Q: What does ML-r2SCAN+rVV10, from the Fermi surface give for Ba<sub>2</sub>SrSb<sub>2</sub> (P4/mbm)?
A: The ⟨ħω_p⟩ is 0.56 eV.

Q: What does ML-r2SCAN meta-GGA give for ordered Ba<sub>0.5</sub>Sr<sub>1.5</sub>LaAlZn<sub>2</sub> (P4/mmm)?
A: The plasma frequency is 3.09 eV.